Sr5Ga2Bi6 (Pbam) | ML-r2SCAN+rVV10 | modulus of rigidity (G) 21.6 GPa
Cr(110) on YF3(001) (β-YF3 structure) | ML-r2SCAN+rVV10 with HSE06 band edges | electron Schottky barrier 3.56 eV
AgZnMn2Te4 (I-4) | ML-r2SCAN | ε∞ (r2SCAN) 8.5
HfMg2Ta2Pd2Au (P4/nmm) | ML-r2SCAN | modulus of rigidity (G) 52 GPa
Pd3P2S8 (P-3m1), Sr on S's site, in the growth that favours it most | ML-r2SCAN+rVV10 with HSE06 band edges (remark: further charges may be stable) | formation energy with the Fermi level at midgap 2.74 eV
Y3Zr8InGe6 (C2/c) | ML-r2SCAN | predicted band gap Eg 0.00 eV
Sr2Sn3O8 (C2/m), (10-2) surface | ML-r2SCAN | surface energy σ 0.93 J m⁻²
Al0.6875Ga0.3125As0.4375Sb0.5625/In0.25Al0.75As0.625Sb0.375 heterojunction (substrate: Al0.875Ga0.125Sb(001)) | ML-HSE06 + spin-orbit coupling (remark: this method failed a lab check) | barrier height for electrons going from Al0.6875Ga0.3125As0.4375Sb0.5625 to In0.25Al0.75As0.625Sb0.375 -0.06 eV